Surrogate-model predictions for materials that may not exist

formula	space group	system	functional	remark	result
amorphous In69Sn24Zr7 oxide	-	-	ML-r2SCAN+rVV10	a learned potential made the glass	formation energy -1.92 eV/atom
Zr0.56Hf0.44O1.106N0.596 glass	-	-	ML-r²SCAN	a learned potential made the glass	static dielectric constant 26.3
Na8CuAg3Bi2P2	P2_1, monoclinic	-	ML-r²SCAN	-	hole mass 0.75 m_e
film of RuAl (110) on YTaO4 (010) (M′-fergusonite type)	-	-	ML-r2SCAN+rVV10	this method failed a lab check	work of separation 0.88 J/m²
Bi6Zr3WO18	P1	(101) surface	ML-r²SCAN	-	surface energy 0.83 J/m2
CaMg2Ga6Sn3Au4	Cmcm, orthorhombic	-	ML-r²SCAN	-	plasma frequency 4.58 eV
CaAg2WS4	P1, triclinic	-	ML-r2SCAN+rVV10	-	estimated band gap 0.39 eV
YGa2–CdSe (10-10) interface	-	-	ML-r²SCAN	-	interface energy -0.45 J/m²
80.2HfO2–7Nb2O5–12.8SiO2 glass (mol%)	-	-	ML-r2SCAN+rVV10	a learned potential made the glass	formation energy -3.50 eV/atom
(110) Al4GeO8 surface	C2/m, monoclinic	from the bulk band edges	ML-HSE06	-	ionization potential 8.23 eV
ErAl5N6	Cc, monoclinic	-	ML-r²SCAN	-	mean linear thermal expansion at 300 K 3.3 ppm/K
(210) ordered CuMnTe0.5Se1.5 surface	C2, monoclinic	-	ML-r²SCAN	-	surface energy 0.40 J/m2